According to ML-r2SCAN+rVV10, a selenium dioxide (100) [P42/mbc]/Sr4P2O(101) [I4/mmm] stack (remark: this method failed a lab check) has a work of separation of 1.57 J/m².

According to ML-r2SCAN+rVV10, a SrBi2O4(100) [C2/m]/beryllium telluride (110) [F-43m] stack (remark: this method failed a lab check) has a work of separation of 0.39 J/m².